At the ML-r2SCAN level, Hf2Pd8Sc (space group C2/m) shows an interband imaginary permittivity ε″ at 2 eV of 19.
According to ML-r2SCAN, Zn2MgSbTe4 (space group I-42m) has an interband imaginary permittivity ε″ at 2 eV of 3.4.
According to ML-r2SCAN, Ga2ZnZr5 (space group I4/mcm) has an interband imaginary permittivity ε″ at 2 eV of 14.
According to ML-r2SCAN, Pt3Sr3Te16 (space group F-43m) has an interband imaginary permittivity ε″ at 2 eV of 16.
At the ML-r2SCAN level, HfRu5Sn2Zr2 (space group P4/mbm) shows an interband imaginary permittivity ε″ at 2 eV of 23.
According to ML-r2SCAN, LaPt2In5 (space group Immm) has an interband imaginary permittivity ε″ at 2 eV of 25.
According to ML-r2SCAN, HfZrB24 (space group R-3m) has an interband imaginary permittivity ε″ at 2 eV of 3.1.
At the ML-r2SCAN level, Ag4GeN3 (space group P-3m1) shows an interband imaginary permittivity ε″ at 2 eV of 5.0.
According to ML-r2SCAN, GePt16Sr8Y3 (space group P4_2/mmc) has an interband imaginary permittivity ε″ at 2 eV of 17.
According to ML-r2SCAN, MoZn7 (space group R32) has an interband imaginary permittivity ε″ at 2 eV of 29.
According to ML-r2SCAN, AuInLa (space group P6_3/mmc) has an interband imaginary permittivity ε″ at 2 eV of 16.
According to ML-r2SCAN, Ca2Ga4Pt3Sb (space group P-4m2) has an interband imaginary permittivity ε″ at 2 eV of 17.
At the ML-r2SCAN+rVV10 level, IrLa4SeTe2 (space group P2/m) shows an interband imaginary permittivity ε″ at 2 eV of 3.6.
At the ML-r2SCAN level, WAl6As2 (space group Cm) shows an interband imaginary permittivity ε″ at 2 eV of 23.
According to ML-r2SCAN, Ga4Mg3Zn8Zr15 (space group P4/mmm) has an interband imaginary permittivity ε″ at 2 eV of 24.
According to ML-r2SCAN, SrCu2Ga2Al (space group Cmcm) has an interband imaginary permittivity ε″ at 2 eV of 30.
According to ML-r2SCAN, Sr2In7Ga3Co3 (space group Cmcm) has an interband imaginary permittivity ε″ at 2 eV of 31.
According to ML-r2SCAN, Cu5PtS7 (space group Imm2) has an interband imaginary permittivity ε″ at 2 eV of 8.
At the ML-r2SCAN level, AgYZn (space group Imm2) shows an interband imaginary permittivity ε″ at 2 eV of 11.
According to ML-r2SCAN, GaLu5Sb3 (space group P6_3/mcm) has an interband imaginary permittivity ε″ at 2 eV of 14.
At the ML-r2SCAN level, Ti16CoC8As7 (space group Amm2) shows an interband imaginary permittivity ε″ at 2 eV of 18.
According to ML-r2SCAN+rVV10, Cs2Y2Bi2S (space group I4/mmm) has an interband imaginary permittivity ε″ at 2 eV of 7.
According to ML-r2SCAN, Cu2PdSb2 (space group P6_3/mmc) has an interband imaginary permittivity ε″ at 2 eV of 15.
At the ML-r2SCAN level, AlLa3 (space group P6_3/mmc) shows an interband imaginary permittivity ε″ at 2 eV of 26.